amorphous C₉₅Mg₅ (density 3.299 g/cm³)
functional: ML-r2SCAN+rVV10
remark: a learned potential made the glass
elastic modulus: 700 GPa

Ag₄Au₃Zn intermetallic (space group P4/mmm)
functional: ML-r²SCAN
intraband plasma frequency: 8.03 eV

Mg2SiSe4 (space group Pnma), Ge on Mg's site
functional: ML-HSE
remark: further charges may be stable
donor level (0/+) above E_v: 0.83 eV

CsFe2Te2 (space group Cmmm), Te on Cs's site
functional: ML-r2SCAN with HSE06 band edges
remark: further charges may be stable
acceptor level (−/0) above E_v: 0.67 eV

NiRuWO₆ (nickel ruthenium tungsten oxide) (space group P4/mmm)
functional: ML-r²SCAN
estimated band gap: 0.06 eV

amorphous Zr₀.₄₇Hf₀.₂₉Si₀.₂₄O₂
functional: ML-r2SCAN+rVV10
remark: a learned potential made the glass
elastic modulus: 119 GPa

CuAl₂/AlGaAs₂(001) contact
functional: ML-r2SCAN with HSE06 band edges
remark: this method failed a lab check
electron injection barrier: 0.89 eV

Pd(111) (Fm3̄m)/NaRhO₂(0001) (R3̄m) stack
functional: ML-r2SCAN+rVV10
remark: this method failed a lab check
work of separation: 1.08 J/m2

Zr₂S₃Cl (space group R3̄m), (112̄6) facet
functional: ML-r2SCAN+rVV10
work function φ: 4.84 eV

TlScS₄ (thallium scandium sulfide) (space group P4/nbm)
functional: ML-r²SCAN
bulk elastic modulus: 46.1 GPa

Bi₂MoO₅ (bismuth molybdenum oxide) (space group C2/m)
functional: ML-r²SCAN
electrical resistivity at 300 K: 67 μΩ-cm

Ra₄Tb₃DyAg₄S₁₂ (space group I4̄m2), (114) facet
functional: ML-r²SCAN
remark: 4f levels left out
E_vac − E_VBM: 4.60 eV

Mo(110)/ML SnS
functional: ML-r2SCAN+rVV10
work of separation without relaxation: 3.93 J/m2

AlVMoO₇ (aluminum vanadium molybdenum oxide) (space group P1̄), (100) facet, from the bulk band edges
functional: ML-r2SCAN+U
E_vac − E_VBM: 8.66 eV

AuGa₁₅As₁₅I (space group Pm)
functional: ML-r²SCAN
estimated band gap: 0.24 eV

Zr3In on c-BN(001)
functional: ML-r²SCAN
specific interfacial energy: 2.04 J/m2